Rough figures, taken from calculations and perturbed at random

Compound & Symmetry & System & Theory & Remark & Result \\
\hline
hexagonal La2O3 & - & yttrium on the lanthanum site beside fluorine replacing an oxygen atom & approximate HSE06 & - & E(+1/-1) − E_VBM 4.96 eV \\
diamond-cubic Ge & Fd-3m & N replacing a Ge atom paired with Sn in place of one Ge atom & approximate HSE06 & - & binding energy (positive if they attract) (N_Ge(0) + Sn_Ge(0) → N_Ge–Sn_Ge(0)) 0.62 eV \\
monoclinic HfO2 & - & Lu on the Hf site next to S in place of one O atom & approximate HSE06 & a level of Lu_Hf–S_O may be missing & binding energy (positive if they attract) (Fermi level at the conduction band's bottom) -0.36 eV \\
zinc-blende CdTe & F-43m & Ag substituting for Cd next to the Te vacancy & approximate HSE06 & - & stabilization energy of the pair in Ag_Cd(-1) + v_Te(0) → Ag_Cd–v_Te(-1) 0.28 eV \\
ZnSe & - & K atom at an interstitial site [+1], zinc-blende & approximate r2SCAN & - & migration barrier (in all three dimensions) 0.59 eV \\
monoclinic Ga2O3 & - & Mg on the Ga sublattice and one Be atom in place of a host Ga atom on neighbouring sites & approximate HSE06 & - & binding energy (positive if they attract) (Be_Ga(-1) + Mg_Ga(-1) → Be_Ga–Mg_Ga(-2)) -0.26 eV \\
Al & Fm-3m & B interstitial, fcc & approximate r2SCAN & - & migration barrier (in all three dimensions) 0.65 eV \\
rutile SnO2 & - & aluminum on the tin site next to zinc in place of one tin atom & approximate HSE06 & the host may rearrange around Al_Sn–Zn_Sn(0); the host may rearrange around Al_Sn–Zn_Sn(-1) & transition level for 0/-1 relative to the VBM 1.19 eV \\
YOF & R-3m & migration of interstitial Sb, rhombohedral, charge -1 & approximate HSE06 & In r2SCAN the search met a form with two or more host atoms on other elements' sites, 1.8 eV under the path's top & rate-limiting migration barrier (within the (0 0 1) plane) 2.26 eV \\
wurtzite GaN & P63mc & 1NN complex of the C-on-Ga substitution with a vacant Ga site & approximate HSE06 & - & transition level above valence band (-1/-2) 1.86 eV \\
tetragonal SrTiO3 & - & single La atom replacing Sr immediately neighbouring an empty Sr lattice site & approximate HSE06 & sensitive to the host's soft mode; the perfect host can distort, which the reference lacks; La_Sr–v_Sr(+1) has rearranged away from the named sites; the host may rearrange around La_Sr–v_Sr(+1); the host may rearrange around v_Sr(0) & energy released by the reaction La_Sr(+1) + v_Sr(0) → La_Sr–v_Sr(+1) 0.38 eV \\
bixbyite Sc2O3 & - & N_O-V_Sc pair & approximate HSE06 & - & charge-conserving binding energy for N_O(+1) + v_Sc(0) → N_O–v_Sc(+1) 5.02 eV \\
4H-SiC & - & sulfur substituting for carbon beside magnesium replacing a silicon atom & approximate HSE06 & at or just beyond a band edge in HSE06 & E(+2/+1) − E_VBM 0.02 eV \\
zinc-blende GaAs & - & In occupying one Ga site as a nearest neighbour of In at a site normally held by Ga & approximate HSE06 & - & complex binding energy for total charge 0 0.18 eV \\
diamond cubic Si & Fd-3m & Au atom occupying a Si site paired with a Na_i interstitial & approximate HSE06 & - & transition level above valence band (+1/0) -0.17 eV \\
CaF2 & - & -1 state of diffusing Cl interstitials, fluorite-type & approximate HSE06 & In r2SCAN a form with the displaced host atom further from the guest, or the host further rearranged, lies up to 0.5 eV below the lowest compact form; The lowest form's or the saddle's largest moves, in the smaller cell and then in HSE06, add up to over 0.8 Å, so HSE06's value is less sure & migration barrier (in all three dimensions) 0.84 eV \\
wurtzite AlN & - & Hf on Al's site next to a vacancy of N & approximate HSE06 & - & transition level above valence band (+3/+2) 0.44 eV \\
hafnon, HfSiO4 & - & +1 state of diffusing Br interstitials & approximate r2SCAN & - & diffusion barrier (along [0 0 1]) 0.38 eV \\
α-quartz SiO2 & - & C_O substitutional defect immediately neighbouring the K interstitial & approximate HSE06 & C_O–K_i(+3) may not be converged; the host may rearrange around C_O–K_i(+3) & binding energy for C_O(+2) + K_i(+1) → C_O–K_i(+3) -1.75 eV \\
monoclinic ZrO2 & - & Ti_Zr-O_i complex & approximate HSE06 & - & ε(+1/0) referenced to the valence band edge 1.77 eV \\
alpha-SnO & P4/nmm & Ga_Sn substitutional defect in the first coordination shell of a vacancy on the Sn sublattice & approximate HSE06 & - & binding energy of the neutral pair 0.76 eV \\
LaAlO3 & R-3c & Au in interstitial configuration with charge -1, rhombohedral & approximate HSE06 & - & long-range migration barrier (within the (1 -1 2) plane) 0.91 eV \\
alpha-Al2O3 & R-3c & vacancy on the aluminum site & approximate HSE06 & v_Al can rearrange into a lower defect & transition level below conduction band (-1/-2) 6.34 eV \\
2H-WS2 & - & C on S's site next to Mo on W's site & approximate HSE06 & - & association energy for C_S(-2) + Mo_W(0) → C_S–Mo_W(-2) 0.07 eV \\